Compound	Space group	Case	Method	Remark	Result
rhombohedral NaCoF₆	R3̄	-	ML-r²SCAN+U and HSE06	-	highest polar longitudinal frequency 726 cm-1
orthorhombic AgMg₃Pd(PO₄)₃	Imma	-	ML-DFT-HSE06	-	estimated band gap with spin-orbit coupling 2.56 eV
trigonal BaAcAgTe₂S	P3̄1m	calculated at 300 K	ML-r²SCAN+rVV10	-	lattice thermal conductivity in 100 nm grains 1.17 W/(m K)
hexagonal NiNb₄Se₈	P6₃/mmc	-	ML-r²SCAN+rVV10	-	size of the spin polarisation at Fermi level 1.0 %
orthorhombic ZnSiO₃	P2₁2₁2₁	-	ML-DFT-r2SCAN	-	estimated least direct gap slope with log volume -2.25 eV
tetragonal YRhV₂O₈	I4̄m2	-	ML-DFT-r2SCAN	-	highest longitudinal phonon frequency at gamma 975 cm-1
monoclinic Y₄RhS₃	P2/c	-	ML-DFT-r2SCAN	-	universal anisotropy index 0.41
orthorhombic Y₅NiPt₆Au₆	Immm	-	ML-DFT-r2SCAN	-	resistivity times mean free path 23.0 ×10⁻¹⁶ Ω m²
N-terminated antiperovskite-structured Ti₃AlN(111)–Pt₃Sn(111) interface	-	-	ML-r²SCAN+rVV10	this method failed a lab check	work of adhesion (at most twice the metal's surface energy) 2.99 J/m²
rhombohedral MgZn₂WO₆	R3	-	ML-DFT-r2SCAN	-	refractive index 2.15
monoclinic Ba₂CoMo₂Te₆	C2/m	-	ML-r²SCAN+rVV10	-	estimated band gap with spin-orbit coupling 0.00 eV
Y4MnMo3PdRh	P-3m1	-	ML-DFT-r2SCAN	-	log moment slope with log volume 1.04
monoclinic V₂Te₉	C2/c	-	ML-r²SCAN+rVV10	-	vibrational free energy (600 K) -225 meV/atom
olivine-structured Mg₂SiO₄(100)–Re(0001) interface	-	-	ML-r²SCAN+rVV10	-	spacing 2.32 Å
monoclinic Sr₃Pd₂As₄	C2/m	-	ML-DFT-r2SCAN	-	interband ε2 (2 eV) 12.4
monoclinic K₃NaAl₄Se₈	P2₁/c	-	ML-DFT-r2SCAN	-	volume 27.8 Å³/atom
monoclinic NaAgSc₂O₄	P2/m	-	ML-DFT-r2SCAN	-	r2SCAN gap without the coupling 2.88 eV
trigonal NiSbNO₆	P3̄1c	-	ML-r²SCAN+U	-	mean field temperature 27.6 K
rhombohedral Ti₁₂AlGa₂Sb₂AsN₆	R3	-	ML-DFT-r2SCAN	-	elastic constant (C11) 276 GPa
triclinic Hf₂Sc₂Ni₄Ir₂Rh₅	P1	-	ML-DFT-r2SCAN	-	resistivity times mean free path along worst axis 17.8 ×10⁻¹⁶ Ω m²
cubic Na₂PdH₆	Fm3̄m	-	ML-DFT-HSE06	-	reflectance below the gap 0.081
Sr2Mg(LaO3)2	C2/m	-	ML-DFT-r2SCAN	-	distance to the next valence band 0.089 eV
Zr₂Se(010) on a FeF₂(101) substrate	-	-	ML-r²SCAN+rVV10 with HSE06 band edges	this method failed a lab check	hole barrier 2.03 eV
triclinic Na₂Al₄O₇	P1̄	Al_Na defect, at the allowed chemical potentials that minimize its formation energy	ML-r²SCAN with HSE06 band edges	further charges may be stable	formation energy with Fermi level at valence band top (charge -1) 10.03 eV